Estimates, from a fitted model

# ML-estimated thermal conductivity k [W/(m K)]
Er2ZnO4: 4.9
TaTl3Se4: 0.34
CaCuSi: 28
In1.92Bi0.08O3: 6.8
Si2Rh: 42
Gd9Mn2In7O26: 3.3
Sr2GeTe5: 0.63
NaGd(WO4)2: 2.9
Hf0.3Ti0.7CoSb: 12
TaCl2N: 3.6
LaNiSeO: 2.6
Ba3In8Ge3As2Se24: 0.43
Ru3As: 9
NiVP: 5.1
Al2SeO2: 7.9
Mg2Ge0.69Si0.31: 3.9
MnBiS3: 1.2
GeO2Pb2Se2 (#11): 0.77
BiFPbSe3Sr (#129): 0.70
InAsO4 (Ibca): 10
KBaSb: 1.1
TbTiP: 9
Cu5Te3: 9
YbMg2P2: 4.1